Machine-learning estimates, not calculations

Compound & Theory & Remark & Result \\
\hline
BeS (110) deposited on Al2TiO5 (010) & ML-r2SCAN+rVV10 & - & interface separation energy 0.59 J/m² \\
Ta5B6 (010) deposited on Co2Si (100) & ML-r2SCAN+rVV10 & - & interface separation energy 5.85 J/m² \\
AuZn (110) deposited on MoSi2 (110) & ML-r2SCAN+rVV10 & - & interface separation energy 2.59 J/m² \\
trigonal Pr2O3 (0001) deposited on YNbO4 (22-1) & ML-r2SCAN+rVV10 & - & interface separation energy 1.72 J/m² \\
VNi3 (001) deposited on MoSi2 (101) & ML-r2SCAN+rVV10 & - & interface separation energy 4.48 J/m² \\
ZrGe2 (001) deposited on ScSb (100) & ML-r2SCAN+rVV10 & - & interface separation energy 1.22 J/m² \\
LaPd3 (111) deposited on hexagonal Co (10-11) & ML-r2SCAN+rVV10 & - & interface separation energy 2.8 J/m² \\
Ni3C (01-12) deposited on CuGaSe2 (101) & ML-r2SCAN+rVV10 & this method failed a lab check: work of separation & interface separation energy 2.1 J/m² \\
Cmcm HfTe5(010) on P63/mmc InSe(0001) & ML-r2SCAN+rVV10 & this method failed a lab check: work of separation & interface separation energy 0.2 J/m² \\
PbSe (100) deposited on LaAsTe (101) & ML-r2SCAN+rVV10 & - & interface separation energy 0.66 J/m² \\
TiC (110) (rock salt type)/CuZn (110) interface & ML-r2SCAN+rVV10 & this method has passed no lab check, and failed one on pairs that react & work of interfacial separation per unit area 3.31 J/m² \\
Fm-3m ScSb(100) on P6/mmm HfB2(0001) & ML-r2SCAN+rVV10 & - & interface separation energy 2.93 J/m² \\
VNi3 (001) deposited on cubic BN (100) & ML-r2SCAN+rVV10 & this method failed a lab check: work of separation & interface separation energy 4.33 J/m² \\
Pb (111) deposited on Na (100) & ML-r2SCAN+rVV10 & - & interface separation energy 0.74 J/m² \\
V3B4 (001) deposited on Cs2P3 (001) & ML-r2SCAN+rVV10 & this method failed a lab check: work of separation & interface separation energy 0.26 J/m² \\
Nb3B2 (100) deposited on Ca (111) & ML-r2SCAN+rVV10 & - & interface separation energy 2.32 J/m² \\
V2C (010) deposited on NbGe2 (10-10) & ML-r2SCAN+rVV10 & - & interface separation energy 3.94 J/m² \\
SrPd2 (100) deposited on ZnAl2Se4 (001) & ML-r2SCAN+rVV10 & this method failed a lab check: work of separation & interface separation energy 2.07 J/m² \\
ScPd3 (111) deposited on SrZnO2 (001) & ML-r2SCAN+rVV10 & this method failed a lab check: work of separation & interface separation energy 1.87 J/m² \\
TaSi2 (0001) deposited on SrSi6N8 (010) & ML-r2SCAN+rVV10 & this method failed a lab check: work of separation & interface separation energy 2.59 J/m² \\
ZnTiO3 (10−14) (ilmenite type)/Re (0001) interface & ML-r2SCAN+rVV10 & this method failed a lab check: a work of adhesion's change between two substrates & work of interfacial separation per unit area 1.75 J/m² \\
Li (110) deposited on Pd2B (010) & ML-r2SCAN+rVV10 & - & interface separation energy 2.58 J/m² \\
Si (100) deposited on Sr3P4 (110) & ML-r2SCAN+rVV10 & - & interface separation energy 1.51 J/m² \\
PaIr3 (100) deposited on CoSi2 (110) & ML-r2SCAN+rVV10 & - & interface separation energy 4.7 J/m² \\
MnF2 (101) deposited on hexagonal Si3N4 (10-10) & ML-r2SCAN+rVV10 & - & interface separation energy 1.67 J/m² \\
ZrIr3 (110) deposited on Ca3Ti2O7 (100) & ML-r2SCAN+rVV10 & this method failed a lab check: work of separation & interface separation energy 1.45 J/m² \\
Pd2Si (10-10) deposited on OsAl2 (001) & ML-r2SCAN+rVV10 & this method failed a lab check: work of separation & interface separation energy 3.47 J/m² \\
Sr(111) on OsO2(110) (rutile structure) & ML-r2SCAN+rVV10 & this method has passed no lab check, and failed one on pairs that react & work of interfacial separation per unit area 2.94 J/m² \\
Fm-3m MgS(100) on P63/mmc SrCuAs(10-10) & ML-r2SCAN+rVV10 & - & interface separation energy 0.66 J/m² \\
ZrCl2 (0001) deposited on ZnWO4 (110) & ML-r2SCAN+rVV10 & - & interface separation energy 0.33 J/m² \\
Pd (100) deposited on AgLaOS (102) & ML-r2SCAN+rVV10 & this method failed a lab check: work of separation & interface separation energy 1.86 J/m² \\
V (100) deposited on TiH2 (112) & ML-r2SCAN+rVV10 & - & interface separation energy 3.68 J/m² \\